Estimated by a model fitted to DFT

2H-molybdenum disulfide [P6_3/mmc], In_Mo–Cl_S pair
functional: ML-HSE06
remark: shallow levels aren't counted
acceptor level (0/−1) above Ev: 0.01 eV

4H-silicon carbide, Sr_Si–S_C pair
functional: estimated HSE06
remark: shallow levels aren't counted
donor level (+1/0) above Ev: 0.87 eV

wurtzite zinc oxide [P6_3mc], H_i–Mn_Zn pair
functional: ML-HSE06
binding energy ((Mn_Zn–H_i)^{+2} formed from Mn_Zn^{+1} + H_i^{+1}, energy released on pairing): -0.37 eV

beta-Ga2O3 [C2/m], Ga on O's site next to P on Ga's site
functional: ML-estimated HSE06
remark: shallow levels aren't counted
double donor level (+2/+1) below Ec: 2.03 eV

wurtzite gallium nitride, diffusion of N-site Se via N vacancies, +2 charge state
functional: ML-predicted r²SCAN
migration barrier: 4.18 eV

A-type lanthanum oxide, W_La–N_O pair
functional: estimated HSE06
remark: shallow levels aren't counted
transition level (+5/+2) above Ev: 1.55 eV

diamond cubic silicon [Fd-3m], Si_i–Ag_Si pair
functional: ML-estimated HSE06
binding energy (neutral pair from neutral constituents, energy released on pairing): 3.09 eV

2H-tungsten diselenide, C_i–Re_W pair
functional: ML-HSE06
remark: shallow levels aren't counted
double donor level (+2/+1) above Ev: 0.29 eV

hafnon (hafnium silicate), P_O–As_Hf pair
functional: estimated HSE06
binding energy ((As_Hf–P_O)^{+6} formed from As_Hf^{+1} + P_O^{+5}, energy released on pairing): -0.05 eV

monoclinic hafnium oxide, Be_Hf–Ba_Hf pair
functional: ML-HSE06
remark: shallow levels aren't counted
triple acceptor level (−2/−3) above Ev: 2.67 eV

zincblende Si0.5Ge0.5, Sb_Si–Pt_Ge pair, alloy in an ordered configuration
functional: estimated HSE06
binding energy ((Pt_Ge–Sb_Si)^{-1} formed from Pt_Ge^{-2} + Sb_Si^{+1}, energy released on pairing): 0.97 eV

h-BN [P63/mmc], Sc on B's site next to Se on N's site
functional: ML-estimated HSE06
binding energy (Fermi energy at the valence band edge, energy released on pairing): 0.3 eV